# Values estimated by a neural network for real and hypothetical materials (not calculations)

With ML-DFT-r2SCAN, we obtain for amorphous Si49Ru31Mg20 oxynitride with 15% N (remark: a learned potential made the glass) an estimated band gap including tail states of 2.29 eV.
Calculations on a-Si$_{21}$Sb$_{17}$S$_{62}$ with ML-DFT-HSE06 (remark: a learned potential made the glass) yield an estimated bandgap without tail states of 2.92 eV.
With ML-DFT-HSE06, we obtain for melt-quenched amorphous La–Si–Sr–O (16.4 at.% La, 12 at.% Si, 11.6 at.% Sr and 60.1 at.% O) (remark: a learned potential made the glass) an estimated band gap including tail states of 5.15 eV.
With ML-DFT-r2SCAN, we obtain for melt-quenched amorphous Si–Y–Al–O–N (24.3 at.% Si, 11.8 at.% Y, 1.9 at.% Al, 47.7 at.% O and 14.3 at.% N) (remark: a learned potential made the glass) an estimated band gap including tail states of 3.75 eV.
Calculations on amorphous Si58Al42 oxynitride with 32% N with ML-DFT-r2SCAN (remark: a learned potential made the glass) yield an estimated band gap including tail states of 3.61 eV.
Calculations on melt-quenched amorphous Si–Y–Sr–Ta–O (16.6 at.% Si, 8.6 at.% Y, 6.1 at.% Sr, 4.7 at.% Ta and 64 at.% O) with ML-DFT-r2SCAN (remark: a learned potential made the glass) yield an estimated band gap including tail states of 4.27 eV.
Calculations on amorphous Ge80Y20 oxynitride with 26% N with ML-DFT-HSE06 (remark: a learned potential made the glass) yield an estimated band gap including tail states of 3.75 eV.
With ML-DFT-r2SCAN, we obtain for amorphous Si91Sc9 oxynitride with 9% N (remark: a learned potential made the glass) an estimated band gap including tail states of 3.87 eV.
Calculations on melt-quenched amorphous Si–Y–O–N (33 at.% Si, 5.4 at.% Y, 37 at.% O and 24.7 at.% N) with ML-DFT-HSE06 (remark: a learned potential made the glass) yield an estimated band gap including tail states of 4.46 eV.
Calculations on melt-quenched amorphous Si–Sr–O–N (32.2 at.% Si, 4.4 at.% Sr, 52.6 at.% O and 10.8 at.% N) with ML-DFT-HSE06 (remark: a learned potential made the glass) yield an estimated band gap including tail states of 4.63 eV.
With ML-DFT-HSE06, we obtain for melt-quenched amorphous Si–Ta–O–N (30.3 at.% Si, 3.7 at.% Ta, 58.1 at.% O and 7.9 at.% N) (remark: a learned potential made the glass) an estimated band gap including tail states of 4.02 eV.
With ML-DFT-HSE06, we obtain for melt-quenched amorphous Si–Al–Y–Mg–O (14.7 at.% Si, 13.6 at.% Al, 6 at.% Y, 3.4 at.% Mg and 62.3 at.% O) (remark: a learned potential made the glass) an estimated band gap including tail states of 5.59 eV.
With ML-DFT-HSE06, we obtain for melt-quenched amorphous Al–Si–Ta–O–N (22.4 at.% Al, 12.6 at.% Si, 4.3 at.% Ta, 42.4 at.% O and 18.2 at.% N) (remark: a learned potential made the glass) an estimated band gap including tail states of 3.96 eV.
Calculations on melt-quenched amorphous GaGeSbTe (atomic ratio Ga:Ge:Sb:Te = 6:30:20:44) with ML-r2SCAN+D3 (remark: a learned potential made the glass) yield an estimated bandgap without tail states of 0.98 eV.
Calculations on melt-quenched amorphous Mg–Al–Si–O (21.7 at.% Mg, 17.4 at.% Al, 4.3 at.% Si and 56.5 at.% O) with ML-DFT-r2SCAN (remark: a learned potential made the glass) yield an estimated band gap including tail states of 3.79 eV.
Calculations on melt-quenched amorphous Al–Si–Ta–Ti–O (23.3 at.% Al, 7.3 at.% Si, 4.7 at.% Ta, 1.1 at.% Ti and 63.6 at.% O) with ML-DFT-HSE06 (remark: a learned potential made the glass) yield an estimated band gap including tail states of 4.84 eV.